Formula & Space group & System & Functional & Remark & Formation energy with Fermi level in mid gap [eV] \\
\hline
Y$_{3}$Au$_{3}$Sb$_{4}$ & I$\bar{4}$3d, #220 & S incorporated on the Sb sublattice, at the allowed chemical potentials that minimize its formation energy & ML-r2SCAN with HSE06 band edges & further charges may be stable & 1.63 \\